Estimated by a model fitted to DFT

GaN, defect pair of the Ga self-interstitial and Cr in an interstitial position
functional: ML-predicted HSE06
remark: shallow levels aren't counted
(+2/+1) level relative to the valence band maximum: 2.05 eV

α-quartz GeO2 (P3121), Zr on Ge's site next to interstitial Mn
functional: ML-estimated HSE06
remark: shallow levels aren't counted
(+1/0) level relative to the valence band maximum: 4.26 eV

sapphire (Al<sub>2</sub>O<sub>3</sub>), defect pair of Cu in an interstitial position and an O vacancy
functional: ML-estimated HSE06
remark: shallow levels aren't counted
(+2/+1) level relative to the valence band maximum: 3.01 eV

cubic Sc<sub>2</sub>O<sub>3</sub> (Ia-3), defect pair of a S dopant on an O site and a S dopant on an O site
functional: ML-HSE06
remark: shallow levels aren't counted
(+2/0) level relative to the valence band maximum: 2.58 eV

HfSiO<sub>4</sub> (I4<sub>1</sub>/amd), defect pair of an Y dopant on a Si site and a K dopant on a Si site
functional: surrogate HSE06
remark: shallow levels aren't counted
(-1/-2) level relative to the valence band maximum: 1.8 eV

rutile SnO<sub>2</sub> (P4<sub>2</sub>/mnm), defect pair of a S dopant on an O site and a Cl dopant on an O site
functional: estimated HSE06
remark: shallow levels aren't counted
(+5/+3) level relative to the valence band maximum: 0.57 eV

HfO<sub>2</sub> (Pca2<sub>1</sub>), defect pair of a Si dopant on a Hf site and a Mn dopant on a Hf site
functional: ML-predicted HSE06
remark: shallow levels aren't counted
(+2/+1) level relative to the valence band maximum: 0.83 eV

4H-SiC, defect pair of Mn in an interstitial position and a Ge dopant on a Si site
functional: surrogate HSE06
remark: shallow levels aren't counted
(+2/+1) level relative to the valence band maximum: 1.07 eV

baddeleyite (ZrO<sub>2</sub>), defect pair of a S dopant on an O site and a Ga dopant on a Zr site
functional: estimated HSE06
remark: shallow levels aren't counted
(+7/+5) level relative to the valence band maximum: 0.39 eV

β-Si<sub>3</sub>N<sub>4</sub>, defect pair of an Y dopant on a Si site and a Ca dopant on a Si site
functional: ML-estimated HSE06
remark: shallow levels aren't counted
(0/-1) level relative to the valence band maximum: 1.12 eV

HfZrO4 (Pc), Re on Hf's site next to Sc on Hf's site, an ordered alloy
functional: ML-predicted HSE06
remark: shallow levels aren't counted
(0/-1) level relative to the valence band maximum: 3.89 eV

h-BN (P63/mmc), Sc on B's site next to Y on B's site
functional: ML-estimated HSE06
remark: shallow levels aren't counted
(+1/0) level relative to the valence band maximum: 1.3 eV